Surrogate-model predictions

the fcc Al(110)/hexagonal PrBr3(10-11) interface was studied in ML-estimated r²SCAN+rVV10 (remark: this method failed a lab check: work of separation), where its ideal work of separation equals 0.3 J/m2. Within ML-estimated r²SCAN+rVV10, P63/mmc Tm(0001) on Fddd TiGe2(010) is found to have an ideal work of separation of 2.9 J/m2. the trigonal La2O2S(0001)/rhombohedral Ge4As2Te7(0001) interface was studied in ML-estimated r²SCAN+rVV10, where its ideal work of separation equals 0.5 J/m2. Fd-3m NdPt2(110) on Fm-3m AgBr(100) was studied in ML-estimated r²SCAN+rVV10 (remark: this method failed a lab check: work of separation), where its ideal work of separation equals 1.5 J/m2. Within ML-estimated r²SCAN+rVV10, the 1T-PtTe2(0001)/rhombohedral BaGeF6(11-20) interface (remark: this method failed a lab check: work of separation) is found to have an ideal work of separation of 0.2 J/m2. Within ML-estimated r²SCAN+rVV10, the β′-TaRu(110)/orthorhombic In4Te3(010) interface (remark: this method failed a lab check: work of separation) is found to have an ideal work of separation of 1.9 J/m2. the hexagonal Tc(10-11)/ZrSi2-type HfGe2(021) interface was studied in ML-estimated r²SCAN+rVV10, where its ideal work of separation equals 3.8 J/m2. Within ML-estimated r²SCAN+rVV10, the hexagonal Ti2GaC(0001)/monoclinic ZnV2O6(10-1) interface (remark: this method failed a lab check: work of separation) is found to have an ideal work of separation of 4.4 J/m2.